Surrogate-model predictions

With ML-estimated r2SCAN+rVV10, we obtain for VNi3 (001) grown on lanthanum vanadate (001) (remark: this method failed a lab check: work of separation) a work of separation per unit area of 2.19 J/m².
With ML-estimated r2SCAN+rVV10, we obtain for P-6m2 WN(10-10) on I4/mmm Ca2ZnN2(001) (remark: this method failed a lab check: work of separation) a work of separation per unit area of 0.96 J/m².
Calculations on BaNbO3 (100) grown on palladium (111) with ML-estimated r2SCAN+rVV10 yield a work of separation per unit area of 2.78 J/m².
With ML-estimated r2SCAN+rVV10, we obtain for Fm-3m PbS(110) on I-42d CuInSe2(101) a work of separation per unit area of 0.54 J/m².
With ML-estimated r2SCAN+rVV10, we obtain for Pm-3m PaIr3(100) on P42/nmc HfO2(001) (remark: this method failed a lab check: work of separation) a work of separation per unit area of 1.84 J/m².
With ML-estimated r2SCAN+rVV10, we obtain for hexagonal boron nitride (0001) grown on cubic copper(I) iodide (111)B a work of separation per unit area of 0.26 J/m².
Calculations on P-3m1 Zr5Te6(11-20) on Im-3m Li(110) with ML-estimated r2SCAN+rVV10 yield a work of separation per unit area of 1.35 J/m².
Calculations on Ir3Ge7 (100) grown on cubic niobium nitride (100) with ML-estimated r2SCAN+rVV10 yield a work of separation per unit area of 1.83 J/m².
Calculations on PbTi3O7 (001) grown on molybdenum trioxide (100) with ML-estimated r2SCAN+rVV10 yield a work of separation per unit area of 0.25 J/m².
With ML-estimated r2SCAN+rVV10, we obtain for scandium antimonide (100) grown on scandium diboride (10-11) a work of separation per unit area of 1.74 J/m².
With ML-estimated r2SCAN+rVV10, we obtain for Pb2OClF (010) grown on lithium sulfide (110) a work of separation per unit area of 0.58 J/m².
With ML-estimated r2SCAN+rVV10, we obtain for a film of zirconium (0001) on yttrium orthoaluminate (001) (remark: this method failed a lab check: a work of adhesion's change between two substrates) an interface separation energy of 2.37 J/m².
With ML-estimated r2SCAN+rVV10, we obtain for titanium monosilicide (210) grown on OsAl2 (001) (remark: this method failed a lab check: work of separation) a work of separation per unit area of 2.38 J/m².
Calculations on SrAg5 (0001) grown on calcium sulfide (100) with ML-estimated r2SCAN+rVV10 (remark: this method failed a lab check: work of separation) yield a work of separation per unit area of 0.68 J/m².
Calculations on SRO (010) grown on aluminum phosphide (111)B with ML-estimated r2SCAN+rVV10 (remark: this method failed a lab check: work of separation) yield a work of separation per unit area of 1.39 J/m².
With ML-estimated r2SCAN+rVV10, we obtain for Ta6S (10-1) grown on HoHg (110) a work of separation per unit area of 2.71 J/m².
Calculations on P63/mmc AuSn(0001) on I4/mcm Ta2Ni(211) with ML-estimated r2SCAN+rVV10 yield a work of separation per unit area of 3.46 J/m².
Calculations on calcium fluoride (110) grown on lanthanum gallate (001) with ML-estimated r2SCAN+rVV10 yield a work of separation per unit area of 1.17 J/m².
Calculations on Pm-3m Sr3SnO(100) on Fm-3m InTe(111) with ML-estimated r2SCAN+rVV10 yield a work of separation per unit area of 1.55 J/m².
With ML-estimated r2SCAN+rVV10, we obtain for Pm-3m CoGa(110) on Pnma CsPbBr3(010) (remark: this method failed a lab check: work of separation) a work of separation per unit area of 0.62 J/m².
With ML-estimated r2SCAN+rVV10, we obtain for diplatinum silicide (101) grown on gallium arsenide (111)A (remark: this method failed a lab check: work of separation) a work of separation per unit area of 1.85 J/m².
Calculations on P63/mmc Co(10-10) on R-3m MgAl2Se4(0001) with ML-estimated r2SCAN+rVV10 (remark: this method failed a lab check: work of separation) yield a work of separation per unit area of 0.51 J/m².
Calculations on cubic niobium nitride (100) grown on strontium disulfide (001) with ML-estimated r2SCAN+rVV10 (remark: this method failed a lab check: work of separation) yield a work of separation per unit area of 2.02 J/m².
With ML-estimated r2SCAN+rVV10, we obtain for Cmcm HfGe2(001) on I4/mmm WSi2(101) a work of separation per unit area of 2.53 J/m².
Calculations on SrCaGe (101) grown on silver gallium sulfide (110) with ML-estimated r2SCAN+rVV10 yield a work of separation per unit area of 1.47 J/m².
With ML-estimated r2SCAN+rVV10, we obtain for P6322 Ni3N(0001) on F-43m GaAs(111)A (remark: this method failed a lab check: work of separation) a work of separation per unit area of 2.47 J/m².
Calculations on platinum (111) grown on gold(I) bromide (001) with ML-estimated r2SCAN+rVV10 (remark: this method failed a lab check: work of separation) yield a work of separation per unit area of 0.65 J/m².
Calculations on TaNi3 (100) grown on trinickel boride (001) with ML-estimated r2SCAN+rVV10 yield a work of separation per unit area of 5.17 J/m².
With ML-estimated r2SCAN+rVV10, we obtain for CaO2H2 (0001) grown on calcium sulfate (100) a work of separation per unit area of 0.36 J/m².
Calculations on titanium diselenide (0001) grown on nickel monoaluminide (110) with ML-estimated r2SCAN+rVV10 yield a work of separation per unit area of 0.85 J/m².
With ML-estimated r2SCAN+rVV10, we obtain for I4/mcm Mo5Si3(110) on R-3m CuInO2(01-12) (remark: this method failed a lab check: work of separation) a work of separation per unit area of 1.84 J/m².
With ML-estimated r2SCAN+rVV10, we obtain for ditantalum nitride (10-10) grown on lead sulfide (110) (remark: this method failed a lab check: work of separation) a work of separation per unit area of 2.17 J/m².